These calculated values have been blurred a little, so none is exact.

The approximate HSE06 prediction for the relative solute energy in bulk Si₀.₅Ge₀.₅ (solute in bulk Si taken as zero) of the Si₀.₅Ge₀.₅/Si(001) heterojunction with P on an interfacial Ge or Si site (1.69×10¹⁴ per cm²) (remark: the alloy is an ordered stand-in) is about 0.11 eV.
Next is P in place of Ge or Si at the interface of Si0.5Ge0.5 on Ge(001) (1.55×10¹⁴ per cm²) (remark: the alloy is an ordered stand-in), where approximate r²SCAN puts the relative solute energy in bulk Si₀.₅Ge₀.₅ (solute in bulk Ge taken as zero) at about -0.2 eV.
Going by approximate r²SCAN, the relative solute energy in bulk Si₀.₇₅Ge₀.₂₅ (solute in bulk Si taken as zero) for the Si₀.₇₅Ge₀.₂₅/Si(110) heterojunction with Al on an interfacial Ge or Si site (1.19×10¹⁴ per cm²) (remark: the alloy is an ordered stand-in) should be -0.2 eV.
Next is Si_Al or Si_In at the In₀.₅Al₀.₅As/InP(001) interface (1.43×10¹⁴ per cm²), where approximate HSE06 puts the partitioning energy (bulk In₀.₅Al₀.₅As minus bulk InP) at 0.11 eV.
The relative solute energy in bulk Si₀.₅Ge₀.₅ (solute in bulk Ge taken as zero) obtained with approximate HSE06 for the Si₀.₅Ge₀.₅/Ge(001) heterojunction with F incorporated interstitially at the interface (1.55×10¹⁴ per cm²) (remark: the alloy is an ordered stand-in) is about -0.2 eV.
